Values estimated by a neural network for known or invented materials (not calculations)

Within ML-r2SCAN meta-GGA, amorphous Zn80As17Ga3 oxide (remark: a learned potential made the glass) is found to have a static dielectric constant ε0 of 11.9.
1L-WSi₂N₄ supported on PdTe₂ was studied in ML-r2SCAN+rVV10, where its unrelaxed separation energy per unit area equals 0.27 J m-2.
Within ML-r2SCAN+rVV10, KLiZrSe3 (P21/m) is found to have a predicted E_gap of 1.31 eV.
Within ML-r2SCAN meta-GGA, Ag3Ir on amorphous Al2O3 (remark: a learned potential made the glass) is found to have an unrelaxed interfacial separation energy per unit area of 0.61 J m-2.
Within an ML model of the study of a defect (r2SCAN+rVV10, against HSE06's band edges), a Hᵢ center in Bi₃O₂Se₃ (I4/mmm, No. 139) (remark: further charges may be stable) is found to have a defect formation enthalpy at mid-gap EF under the growth conditions most favourable to the defect of 0.92 eV.
amorphous SiO2/HfO2 with an oxide layer of 75% Mo and 25% Y was studied in ML-r2SCAN meta-GGA (remark: a learned potential made the glass; this method failed a lab check; the HfO2 is largely crystalline), where its change in threshold voltage equals -0.256 V.
Na₄Cd₃(CO₃)₄(OH)₂ (P2₁/c, No. 14) was studied in ML-r2SCAN+rVV10, where its bulk modulus equals 64 GPa.
Within ML-r2SCAN meta-GGA, Pd as a dilute alloying solute in β-W is found to have a solution energy relative to the elemental solute of 0.66 eV.
amorphous Sb17Se52Ga31 was studied in ML-r2SCAN+D3 (remark: a learned potential made the glass), where its predicted bandgap energy with band tails omitted equals 1.79 eV.
Within ML-r2SCAN meta-GGA, MgFe₃Co₁₃Pt₅ (P4/mmm, No. 123) is found to have a bulk resistivity at room temperature of 7.9 μΩ-cm.
Al0.625Ga0.375N/In0.1875Al0.5Ga0.3125N on Al0.1875Ga0.8125N(10−10) was studied in ML-HSE06 + spin-orbit coupling (remark: this method failed a lab check), where its CBM of In₀.₁₈₇₅Al₀.₅Ga₀.₃₁₂₅N relative to Al₀.₆₂₅Ga₀.₃₇₅N equals -0.68 eV.
Ba₃In₂O₅S (P4/mmm, No. 123) was studied in ML-HSE06 hybrid DFT, where its ε_inf equals 4.29.
Within ML-HSE06 with spin-orbit coupling where it matters, averaged at 300 K, over all directions, TlIn₂GaTe₄ (I222, No. 23) is found to have an average hole effective mass (HSE06) of 0.35 m₀.
the SrZr₀.₂₅Ti₀.₇₅O₃/Ca₀.₅Pb₀.₅ZrO₃ heterojunction, pseudomorphic on PbZr₀.₂₅Sn₀.₇₅O₃(001) was studied in an ML model of a dielectric-dependent hybrid + spin-orbit coupling (remark: this method failed a lab check), where its CBM of Ca₀.₅Pb₀.₅ZrO₃ relative to SrZr₀.₂₅Ti₀.₇₅O₃ equals 1.59 eV.
Within ML-r2SCAN+rVV10, Cmcm Sr2Ta2O7(010) on Pm-3m BaSnO3(100), fit 2 (remark: this method failed a lab check) is found to have an interface separation energy of 1.14 J m-2.
Within ML-r2SCAN with HSE06 band edges, Pd5In3 on c-BN(001) (remark: this method failed a lab check) is found to have an electron injection barrier of 3.38 eV.